Properties predicted by machine learning for materials that may not exist

We ran ML-r2SCAN meta-GGA on the CaPd2Bi2 (10-1) surface (space group P2_1/m) and found that its surface energy is 0.60 J/m². We ran ML-r2SCAN meta-GGA on Th3Ge4 (space group Cmcm) and found that its plasma frequency is 2.33 eV.